{"compound": "In", "space_group": "I4/mmm", "system": "dilute Re solute", "method": "ML-r2SCAN", "heat of solution from its element [eV]": 2.61}
{"compound": "Sc5Si3 on Ga2AsSb(110)", "method": "ML-r2SCAN", "interface energy [J/m²]": -0.23}
{"compound": "a-HfO2 with an Al3Ti overlayer", "method": "ML-r2SCAN", "remark": "a learned potential made the glass", "unrelaxed work of separation [J/m²]": 2.04}
{"compound": "LaGe/4H-SiC(0001)", "method": "ML-r2SCAN with HSE06 band edges", "remark": "this method failed a lab check", "electron barrier [eV]": 0.99}